Estimated by a model fitted to DFT

At the estimated HSE06 level, Mo occupying one Be site and one F atom in place of a host O atom on neighbouring sites in wurtzite BeO [P63mc] (remark: shallow levels aren't counted) shows a +1/-1 charge-state transition energy above the VBM of 6.52 eV.

At the ML-predicted HSE06 level, the B_C substitutional defect next to Mg on the Si sublattice in 4H-SiC shows a fixed-charge binding energy (q = 0) of 1.4 eV.